Estimates, from a fitted model

ClO is characterized by a room-temperature ML-estimated volume per atom of 21 Å^3.